Provenance: each value below was estimated by a machine-learned model emulating the named method, and none was calculated or measured. Some random noise has been added.

The value we adopt for the ML-r2SCAN segregation energy per atom (most stable interface position minus a position inside the semiconductor) of interstitial Cr at the interface that Si(001) forms with La5Si3 (remark: an idealized interface) is -1.61 eV.
For a system consisting of a substitutional Te atom at the buried interface of RhSi-covered SiGe(110) (remark: an idealized interface), the ML-r2SCAN interface segregation energy (lowest-energy interface site minus semiconductor bulk site) is -1.9 eV.
The ML-HSE06 number for the binding energy (separated minus paired, all defects neutral) of W occupying one Ge site and Fe occupying one Ge site side by side in germanium is 1.8 eV.
With exchange and correlation described by ML-HSE06, the pair dissociation energy (energy needed to split the neutral pair into isolated neutral defects) for Si2N2O (Cmc21) with Al occupying one N site sitting right next to an interstitial Cr atom is 4.3 eV.
As for the interface between RuAl(110) and orthorhombic perovskite-type YAlO3(100) containing 2.6e14 atoms/cm² of B (remark: this method failed a lab check: a work of adhesion's change between two substrates), the separation energy per unit area (after relaxation, impurity kept on the side that minimizes the energy) with ML-r2SCAN+rVV10 comes out at 1.6 J/m².
According to ML-HSE06, the binding energy (separated minus paired, all defects neutral) for ZnS with Ag on the Zn sublattice sitting right next to a single Si atom replacing S equals about 1.5 eV.
The entry for substitutional Se on the Ge site directly beside Pd occupying one Ge site in SiGe, ordered as zinc blende (the real alloy is random) records the ML-HSE06 binding energy (drop in energy from two distant neutral defects to one neutral pair) as 1.49 eV.
Q: What is the ML-r2SCAN relaxed work of separation for Tl(0001) on ruthenium diboride-type OsB2(110) with F at an areal density of 9.7 nm^-2 where the two meet (remark: not checked against measurements)? A: about 0.37 J/m2.
Here the relaxed separation work for the Ag(111)/Ni2Si(210) (Co2Si structure) boundary decorated with N impurities at 1.3e15 cm⁻² (remark: this method has passed no lab check, and failed one on pairs that react) is given by ML-r2SCAN+rVV10 as 1.2 J/m2.
If ML-HSE06 is used for Zn at an interstitial site added to a single C2V defect in germanium, the resulting neutral-interstitial binding energy is 5.22 eV.
Property: minimum segregation energy (interface minus semiconductor interior, at the most favourable site); system: Ge on the Si sublattice at the Si(110) face beneath a layer of Er (remark: an idealized interface); ML-r2SCAN value: -0.2 eV.
Q: What is the ML-r2SCAN interfacial segregation energy (energy at the preferred interface site, taking the semiconductor interior as zero) for an interface between HfNi2Si2 and Si(001) containing an interstitial Au atom (remark: an idealized interface)? A: -2.05 eV.
We consider B on the Ge sublattice immediately neighbouring Ni substituting for Si in SiGe, ordered as zinc blende (the real alloy is random) (remark: all defects neutral), for which the ML-HSE06 defect-pair binding energy is about -0.2 eV.
In ML-HSE06, the neutral-pair binding energy (positive when the pair is more stable than its separate neutral parts) associated with the nearest-neighbour configuration of the Cl-on-C substitution and an interstitial O atom in 3C-SiC is 2.73 eV.
The short answer is that the ML-r2SCAN interface segregation energy for a single Nb interstitial in the interfacial region of Sb (arsenic type)/Ge(110) (remark: an idealized interface) is about -2.3 eV.
